All results below come from a machine-learned surrogate that estimates what the named method would give; none is a calculation or measurement. Some random noise has been added.

Note that the ML-r2SCAN relaxed interfacial work of separation for the Pd(111)/A-type sesquioxide-type La2O3(0001) interface with 1.1e15 atoms/cm² of Cl (remark: not checked against measurements) is 0.85 J/m².
Question: For Ge with the Re-on-Ge substitution sitting right next to the Ta_Ge substitutional defect (remark: all defects neutral), what is the pair binding energy in ML-HSE06? Answer: 2.1 eV.
Applied to an interface holding O at an areal density of 7.9 nm^-2 between Ru(0001) and zircon-type YVO4(100) (remark: not checked against measurements), ML-r2SCAN gives the film-substrate work of separation (including relaxation, with the impurity remaining on the surface where it is more stable) as 0.26 J/m².
The dopant segregation energy (best interface site relative to the semiconductor interior, negative if the interface is preferred) obtained with ML-r2SCAN for the vanadium interstitial at the junction of TiNi2Ga and Ge(110) (remark: an idealized interface) is -2.9 eV.
The table lists the ML-r2SCAN relaxed work of separation (impurity left on the energetically preferred surface) for Au(111)/ZrO2(001) (baddeleyite structure) with Cl at an areal density of 5.6 nm^-2 between film and substrate (remark: not checked against measurements) as 0.14 J/m2.
Our ML-HSE06 estimate of the complex binding energy (sum of the two neutral formation energies minus that of the neutral pair) for the 1NN complex of the Ta interstitial with Mg on the Sn sublattice in SnO2 (P42/mnm) is 5.79 eV.
The value we adopt for the ML-r2SCAN interfacial segregation energy of the Cl_i defect at an interface site in the Sr/Ge(001) stack (remark: an idealized interface) is -6.50 eV.
Applied to one Mo atom in place of a host Si atom and a single Cr interstitial on neighbouring sites in 3C-SiC (remark: all defects neutral), ML-HSE06 gives the pairwise binding energy as 2.8 eV.
ML-r2SCAN predicts the segregation energy (final minus initial energy as the dopant leaves the semiconductor interior for the best interface site) for the Mg-on-Si substitution at the plane of contact between Mo3Ga and Si(110) (remark: an idealized interface) to be -3.2 eV.
Using ML-HSE06, we find that the association energy (energy released on pairing, with all species neutral) for In on the Ge sublattice and Pt occupying one Ge site in adjacent positions in the SiGe, ordered as zinc blende (the real alloy is random) lattice is about 0.6 eV.
The table lists the ML-HSE06 neutral-pair binding energy for AlAs (F-43m) with a single O atom replacing As sitting right next to an extra Ru atom between lattice sites as 1.0 eV.
ML-r2SCAN puts the work of separation for a layer of Ag(111) on a substrate of LaAlO3(10-14) (rhombohedral perovskite structure) with B at 11.1 atoms per nm² sandwiched between them (remark: not checked against measurements) at about 0.9 J/m².
For the binding energy (cost of moving the two defects far apart, all species neutral) of the 1NN complex of a single Pt atom replacing Si with a vacant C site in 4H-SiC, ML-HSE06 yields 5.9 eV.
Entry for Co at an interstitial site and Hf at a site normally held by Al in adjacent positions in the Al2O3 (C2/m) lattice: ML-HSE06 neutral-pair binding energy (positive when the pair is more stable than its separate neutral parts) = 1.03 eV.
If you need the pair binding energy (energy of the isolated neutral defects minus that of the neutral pair) for the 1NN complex of Ag occupying one Ge site with a single O interstitial in SiGe, ordered as zinc blende (the real alloy is random), ML-HSE06 gives 1.0 eV.
System: the F_i defect and the Ta interstitial on neighbouring sites in BAs (F-43m) (remark: all defects neutral); functional: ML-HSE06; pairwise binding energy: 1.2 eV.
The entry for P on a host lattice site at the Pd3Pb (relaxed from COD 1538795)/SiGe(001) interface (remark: an idealized interface) records the ML-r2SCAN solute segregation energy (energy with the dopant at its preferred interface site less that with it in the semiconductor) as -1.11 eV.
[ML-r2SCAN] The segregation energy (negative when the best interface site is more stable than a site inside the semiconductor) for TiN (rock salt) on Si(111) with an interstitial O atom at the interface (remark: an idealized interface) is -0.8 eV.
